KZn₂BO₃Cl₂ [R32], nitrogen at the oxygen position
functional: ML-hybrid DFT (HSE06)
remark: further charges may be stable
(0/1-) thermodynamic transition level above the valence band edge: 3.11 eV

Sr2BeO3 [Cmce], Li on Be's site
functional: ML-hybrid DFT (HSE06)
remark: further charges may be stable
(0/1-) thermodynamic transition level above the valence band edge: 0.73 eV

BiSr₃N [Pm3̄m], carbon at the bismuth position
functional: ML-hybrid DFT (HSE06)
remark: further charges may be stable
(0/1-) thermodynamic transition level above the valence band edge: 0.54 eV

ordered Cd₀.₂Zn₀.₈Se [R3m], chromium at the zinc position
functional: ML-r2SCAN with HSE06 band edges
remark: further charges may be stable
(0/1-) thermodynamic transition level above the valence band edge: 1.87 eV

PtSi₃As₂ [P1], tin at the arsenic position
functional: ML-r2SCAN with HSE06 band edges
remark: further charges may be stable
(0/1-) thermodynamic transition level above the valence band edge: 0.02 eV

silver selenite (Ag₂SeO₃) [P2₁/c], fluorine at the oxygen position
functional: ML-hybrid DFT (HSE06)
remark: further charges may be stable
(0/1-) thermodynamic transition level above the valence band edge: 2.09 eV

Ba9Sb5As [P-1], K on Ba's site
functional: ML-r2SCAN+rVV10 with HSE06 band edges
remark: further charges may be stable
(0/1-) thermodynamic transition level above the valence band edge: 0.13 eV

BaZn₂As₂O₈ [P2₁/c], nitrogen at the oxygen position
functional: ML-hybrid DFT (HSE06)
remark: further charges may be stable
(0/1-) thermodynamic transition level above the valence band edge: 2.88 eV

Tb₃ONSe₂ [C2/m], magnesium at the terbium position
functional: ML-r2SCAN with HSE06 band edges
remark: further charges may be stable; 4f levels left out
(0/1-) thermodynamic transition level above the valence band edge: 0.52 eV

Al₂InTe₃ [C2/m], aluminum-site vacancy
functional: ML-r2SCAN+rVV10 with HSE06 band edges
remark: further charges may be stable
(0/1-) thermodynamic transition level above the valence band edge: 0.32 eV

CrTiO5 [Cc], Ti on Cr's site
functional: ML-DD-RSH-CAM
remark: further charges may be stable
(0/1-) thermodynamic transition level above the valence band edge: 2.62 eV

bismuth selenide (Bi₂Se₃) [R3̄m], oxygen at the bismuth position
functional: ML-hybrid DFT (HSE06)
remark: further charges may be stable
(0/1-) thermodynamic transition level above the valence band edge: 0.26 eV